Estimates from a network trained on simulations for real and hypothetical materials

ML-r2SCAN+rVV10 with HSE06 band edges run on K(110)/TiO2(001) (anatase structure) interface finished: electron barrier height = -0.07 eV